Estimates for ideal, clean interfaces

Pm-3n Nb3Ge(110) on Fm-3m RbH(110) / estimated r²SCAN+rVV10 (remark: this method failed a lab check: work of separation) / ideal work of separation (W_sep) 1 J/m2
rock-salt TbAs(100) on top of tetragonal AgGaSe2(101) / estimated r²SCAN+rVV10 (remark: this method failed a lab check: work of separation) / ideal work of separation (W_sep) 0.6 J/m2
cubic LaSb(100) on top of cubic LuPd(110) / estimated r²SCAN+rVV10 / ideal work of separation (W_sep) 1.5 J/m2
fcc Pt(110) on top of L12 ScRh3(100) / estimated r²SCAN+rVV10 / ideal work of separation (W_sep) 4.7 J/m2